Calculated results with some random noise added

H_i–B_N in h-boron nitride was studied in approximate DFT-HSE06, where its binding energy Eb for EF at the CBM (> 0 is attractive) equals -0.39 eV.
V_O–Si_Zr in monoclinic zirconium dioxide [P21/c] was studied in approximate DFT-HSE06 (remark: some electrons of Si_Zr(-2) may be the host's own), where its binding energy Eb for (Si_Zr-v_O)^-2 from Si_Zr^-2 + v_O^0 (> 0 is attractive) equals 0.36 eV.
Within approximate DFT-HSE06, Nb on W's site next to interstitial H in 2H-WSe2 [P63/mmc] is found to have a binding energy Eb for EF at midgap (> 0 is attractive) of 0.97 eV.
Within approximate DFT-HSE06, diffusion of carbon-site germanium via carbon vacancies in carbon [Fd-3m] (diamond-cubic, q = -2) is found to have an energy barrier for three-dimensional migration of 8.04 eV.
Within approximate DFT-HSE06, H_i–v_Hf in o-hafnia [Pca21] is found to have a (-1/-3) thermodynamic transition level above the valence band edge of 1.29 eV.
An O_i center in corundum (aluminum oxide) was studied in approximate DFT-HSE06, where its (0/-2) thermodynamic transition level above the valence band edge equals 3.83 eV.
Si_Al–Be_Al in wurtzite aluminum nitride was studied in approximate DFT-HSE06, where its binding energy Eb for neutral pair from neutral constituents (> 0 is attractive) equals 5.24 eV.
P on Si's site next to Ti on Si's site in beta-Si3N4 [P63/m] was studied in approximate DFT-HSE06, where its (0/-2) thermodynamic transition level above the valence band edge equals 3.88 eV.
Migration of the helium interstitial in iridium [Fm-3m] (fcc) was studied in approximate DFT-r2SCAN, where its energy barrier for three-dimensional migration equals 0.32 eV.
Zr_La–Al_La in A-type lanthana was studied in approximate DFT-HSE06 (remark: a level of Zr_La(0) may be missing), where its binding energy Eb for neutral pair from neutral constituents (> 0 is attractive) equals 0.27 eV.
Within approximate DFT-HSE06, O_i–W_Hf in ordered Hf0.5Zr0.5O2 [Pc] (chemically ordered alloy) (remark: the host may rearrange around O_i(+2)) is found to have a binding energy Eb for Fermi level at the host's own trapped hole's level (> 0 is attractive) of -1.35 eV.
Within approximate DFT-HSE06, diffusion of oxygen-site carbon via oxygen vacancies in magnesium oxide [Fm-3m] (rock-salt, q = -2) is found to have an energy barrier for three-dimensional migration of 4.28 eV.
C on Si's site next to S on O's site in α-quartz SiO2 [P3221] was studied in approximate DFT-HSE06 (remark: C_Si–S_O can rearrange into a lower defect; the host may rearrange around C_Si–S_O(+2)), where its (+2/+1) thermodynamic transition level below the conduction band edge equals 6.63 eV.
Within approximate DFT-HSE06, v_Si–v_Si in 3C-silicon carbide (remark: v_Si–v_Si(-2) can rearrange into a lower defect; v_Si can rearrange into a lower defect) is found to have a binding energy Eb for (v_Si-v_Si)^-2 from v_Si^-1 + v_Si^-1 (> 0 is attractive) of -0.7 eV.
V_N–Fe_Ga in wurtzite gallium nitride [P63mc] was studied in approximate DFT-HSE06, where its binding energy Eb for (Fe_Ga-v_N)^+1 from Fe_Ga^0 + v_N^+1 (> 0 is attractive) equals 0.47 eV.
Within approximate DFT-HSE06, Mg on Ga's site next to a vacancy of P in zinc-blende GaP [F-43m] (remark: v_P(-3) can rearrange into a lower defect; v_P can rearrange into a lower defect; a lower state of v_P(-3) may be missing) is found to have a binding energy Eb for EF at the CBM (> 0 is attractive) of 0.08 eV.
Sb_Si–Ga_Si in diamond cubic silicon was studied in approximate DFT-HSE06, where its binding energy Eb for (Ga_Si-Sb_Si)^0 from Ga_Si^-1 + Sb_Si^+1 (> 0 is attractive) equals 0.89 eV.
Si_Ga–N_O in IGZO [P2/m] (chemically ordered alloy) was studied in approximate DFT-HSE06, where its binding energy Eb for (N_O-Si_Ga)^0 from N_O^-1 + Si_Ga^+1 (> 0 is attractive) equals 0.47 eV.
Zn_In–Si_In in cubic indium(III) oxide was studied in approximate DFT-HSE06, where its (+1/0) thermodynamic transition level above the valence band edge equals 0.56 eV.
A vacancy of O next to a vacancy of Zr in ZrSiO4 [I41/amd] was studied in approximate DFT-HSE06 (remark: the host may rearrange around v_O–v_Zr(+3); v_O–v_Zr(+3) may not be converged; the host may rearrange around v_Zr(+1); a lower state of v_Zr(+1) may be missing), where its binding energy Eb for (v_O-v_Zr)^+3 from v_O^+2 + v_Zr^+1 (> 0 is attractive) equals 1.52 eV.
V_O–v_Be in wurtzite beryllium oxide [P63mc] was studied in approximate DFT-HSE06, where its binding energy Eb for (v_Be-v_O)^-2 from v_Be^-2 + v_O^0 (> 0 is attractive) equals 0.81 eV.
Mg_Ga–Cu_Ga in zinc-blende gallium arsenide was studied in approximate DFT-HSE06, where its binding energy Eb for (Cu_Ga-Mg_Ga)^-2 from Cu_Ga^-1 + Mg_Ga^-1 (> 0 is attractive) equals -0.43 eV.